Sr3Nb5O14N (No. 7) / ML-r2SCANh (remark: without LO-TO splitting) / highest-frequency Γ mode without LO–TO splitting: 982 cm-1
AgPGeSe (No. 24) / ML-DFT (r2SCAN) / electronic part of the relative permittivity at the r²SCAN level: 11.2
SrTi2O5 (Pmmn) / ML-HSE06, on the structure from r2SCAN+U / high-frequency dielectric constant: 3.81
Ba5Zn5Pb (No. 187) / ML-DFT (r2SCAN) / bulk resistivity at room temperature: 111 μΩ-cm